Estimates, from a fitted model

# ML-estimated volume per atom [Å³]; ML-estimated bulk modulus K [GPa]; ML-estimated highest Γ-point phonon frequency [cm⁻¹]; ML-estimated Debye temperature [K]
Na$_2$MgP$_2$O$_7$ | 12.09 60 1200 510
Cs$_3$Na$_2$Bi$_2$SeBr$_{15}$ | 35.3 13.5 220 120
tetragonal Ti$_5$Ge$_{0.6}$Sn$_{0.4}$B$_2$ (I4/mcm) | 14.20 147 630 540
VHBa$_4$O$_4$ | 19.88 58 960 250
Ca$_3$Be$_2$Ge$_2$As$_6$MoO$_{20}$ | 13.88 67 970 390
Y2SiH2 | 16.07 80 950 460
NaFeSe$_2$ | 24.5 26.7 270 190
monoclinic RbInP$_2$Se$_7$ (C2) | 28.7 17.3 460 150